Properties predicted by machine learning for possibly hypothetical materials (not calculations):

We ran ML-r2SCAN+U on Ba3Mn2O7 in I4/mmm and found that its hole effective mass is 2.49 m0.
We ran ML-r2SCAN on titanium dissolved at low concentration in bcc thallium and found that its impurity solution energy relative to its pure element is 0.94 eV.
We ran ML-r2SCAN with HSE06 band edges on nitrogen replacing selenium (N_Se) in Zn8Se7S in F-43m, #216 (at the allowed chemical potentials that minimize its formation energy) (remark: further charges may be stable) and found that its defect formation energy with E_F halfway between the VBM and CBM is 1.60 eV.
When amorphous Al34Si34Sc23La9 oxynitride with 12% N is calculated with ML-r2SCAN (remark: a learned potential made the glass), the formation energy per atom is -3.00 eV/atom.